Estimates for ideal, clean interfaces

Formula & Theory & Remark & Work of separation (WoS) [J m-2] \\
\hline
Pnma TiB(001) on Pm-3n Nb3Sn(100) & ML-estimated r2SCAN+rVV10 & - & 4.1 \\
Pm-3m CoAl(111) on R3m GeTe(11-20) & ML-estimated r2SCAN+rVV10 & this method failed a lab check: work of separation & 3.1 \\